melt-quenched amorphous SiO$_{2}$-Sc$_{2}$O$_{3}$ (molar ratio 91.9:8.1) | an ML model of a learned potential | density: 2.33 g/cm³
CeAsO$_{4}$ (space group I4$_{1}$/a), (100) surface plane, from the bulk band edges | ML-HSE06 | ionization potential: 6.85 eV
Ca3Hg2 (space group P4/mbm), (201) surface | ML-r2SCAN | work function: 3.00 eV
CdIn$_{4}$P$_{4}$Te (space group R3m), antisite Cd on the In sublattice, in the growth that favours it most | ML-r2SCAN+rVV10 with HSE06 band edges (remark: further charges may be stable) | formation energy with Fermi level in mid gap: 0.18 eV
C$_{12}$H$_{11}$BrGe$_{2}$O$_{2}$S (space group P$\bar{1}$) | ML-r2SCAN+rVV10 | hole mass: 7.2 m_e
melt-quenched amorphous HfO$_{2}$-SiO$_{2}$-TiO$_{2}$ (molar ratio 37:32:31) | ML-r2SCAN+rVV10 (remark: a learned potential made the glass) | density: 5.35 g/cm³
Zn$_{6}$Si$_{2}$O (space group P4/mnc), (110) surface plane | ML-r2SCAN | surface energy: 0.54 J/m²
amorphous W89Co11 oxide | ML-r2SCAN+rVV10 (remark: a learned potential made the glass) | density: 5.45 g/cm³
Fd-3m LaRh2(100) on Pnma BeAl2O4(101) | ML-r2SCAN+rVV10 with HSE06 band edges (remark: this method failed a lab check) | electron barrier: 3.83 eV
junction between Al$_{0.875}$Ga$_{0.125}$As$_{0.8125}$P$_{0.1875}$ and AlGaAs (Al content 93.75%) grown on GaAs(001) | ML-HSE06 + SOC (remark: this method failed a lab check) | hole barrier from the first layer into the second: -0.03 eV
film of Fm$\bar{3}$m CsH(100) on I4/mmm Sr$_{4}$P$_{2}$O(001) | ML-r2SCAN+rVV10 (remark: this method failed a lab check) | work of separation: 0.48 J/m²
Pt(001) deposited on BiOCl(001) | ML-r2SCAN+rVV10 with HSE06 band edges | electron barrier: 0.32 eV
CsZnPuSe$_{3}$ (space group Cmmm) | ML-r2SCAN and r2SCAN+rVV10 | static dielectric constant: 11.5
Sc15Cr2SbTe5Se10 (space group C2/m) | ML-r2SCAN | formation energy: -1.55 eV per atom
Zr27PTe26 (space group P-6m2) | ML-r2SCAN | formation energy: -1.04 eV per atom
ordered Cs$_{1.5}$K$_{1.5}$MgZnGaF$_{9}$ (space group P$\bar{3}$m1) | ML-r2SCAN | static dielectric constant: 9.2
amorphous In45Ga18Sb5Te32 | ML-r2SCAN with HSE06's shift (remark: a learned potential made the glass; this method failed a lab check) | estimated Tauc gap: 0.32 eV
NaAs (space group P2$_{1}$2$_{1}$2$_{1}$) | ML-r2SCAN+rVV10 | mean electron effective mass: 0.39 electron masses
Ti$_{2}$In (space group I4/mmm) | ML-r2SCAN (remark: without LO-TO splitting) | highest zone-center phonon frequency: 262 cm⁻¹
NaLu$_{3}$Tl$_{2}$InS$_{3}$F$_{9}$ (space group P$\bar{1}$) | ML-r2SCAN | bulk modulus: 48.2 GPa
CuZn2O3 (space group Cc) | ML-HSE06 | electronic permittivity: 4.33
junction between In$_{0.0625}$Al$_{0.6875}$Ga$_{0.25}$N and InGaN (In content 37.5%) grown on GaN(0001) | ML-HSE06 + SOC (remark: this method failed a lab check) | hole barrier from the first layer into the second: -0.77 eV
BaOsV2O8 (space group C2/m) | ML-r2SCAN | static dielectric constant: 13.8
diamond(110) contacted by PdCu | ML-r2SCAN | interface energy: 4.36 J/m²